Learned estimates of DFT results for real and hypothetical materials.

ML-DFT (r2SCAN) run on Zr₃Si₉N₁₆ (space group P6₃, no. 173) finished: estimated band gap = 2.5 eV
ML-r²SCAN+rVV10 run on Sm₄Ti₄O₅N₄I₆ (space group I4̄m2, no. 119) (remark: 4f levels left out) finished: estimated band gap = 0.9 eV
ML-DFT (r2SCAN) run on Cu₄GeSe₄ (space group R3m, no. 160) finished: estimated band gap = 0.0 eV
ML-DFT (r2SCAN) run on DyFe₄Te₄ (space group Cmmm, no. 65) (remark: 4f levels left out) finished: estimated band gap = 0.0 eV
ML-r²SCAN+U+rVV10 run on Ag3MnBr8 (space group C2/m) finished: estimated band gap = 0.0 eV
ML-DFT (r2SCAN) run on Y2Mn7Ga4Sn7Au10 (space group Fmm2) finished: estimated band gap = 0.0 eV
ML-r²SCAN+U run on CaNi(SeO₄)₂ (space group R3̄, no. 148) finished: estimated band gap = 3.8 eV
ML-r²SCAN+U run on Mg₃Mn₂O₈ (space group Cmce, no. 64) finished: estimated band gap = 1.9 eV